Machine-learning estimates, not calculations

## tetragonal V8N(100) on a monoclinic Ni3Sn4(001) substrate
ML-predicted r²SCAN+rVV10 results
work of separation: 3.9 J/m²

## Pm-3m ScRh3(100) on Pmc21 AlInN2(100) [wurtzite (11-20)]
ML-predicted r²SCAN+rVV10 results
remark: this method failed a lab check: work of separation
work of separation: 3.3 J/m²

## Be(0001) on Hf-terminated SrHfO3(010)
ML-predicted r²SCAN+rVV10 results
remark: this method failed a lab check: a work of adhesion's change between two substrates
work of separation: 1.2 J/m²

## cubic Co2MnSi(110) on a CsCl-type YbPd(110) substrate
ML-predicted r²SCAN+rVV10 results
work of separation: 2.7 J/m²